Values estimated by a neural network for possibly hypothetical materials:

* Pd₁₆S₇ (110) (I4̄3m)/PrSF (001) (P4/nmm): ML-r²SCAN+rVV10 (remark: this method failed a lab check) work of separation per unit area 1.38 J/m2
* Y₃Ge₃Ir₅Pd₃ [P3m1, no. 156]: ML-HSE predicted E_g 0.00 eV
* SrCa₂Y₃Bi₈ [P6₃/mcm, no. 193]: ML-r²SCAN+rVV10 E_form -0.86 eV per atom
* Y4Cu2Sb5 [P2/m]: ML-r²SCAN E_form -0.88 eV per atom
* 6H-SiC (0001̄) with a Ca₅Au₃ overlayer: ML-r²SCAN with HSE06 band edges (remark: this method failed a lab check) E_c − E_F at the interface 2.01 eV
* CaAg (010) (Cmcm) on BaSiO₃ (001) (P2₁2₁2₁): ML-r²SCAN+rVV10 with HSE06 band edges (remark: this method failed a lab check) E_c − E_F at the interface 0.84 eV
* Rb₂NbI₅F [Cm, no. 8]: ML-r²SCAN+U average electron effective mass 3.9 m_e
* non-crystalline In–Nb–S (65 at.% In, 8 at.% Nb and 27 at.% S): ML-r²SCAN+rVV10 (remark: a learned potential made the glass) Young's modulus of elasticity 43.1 GPa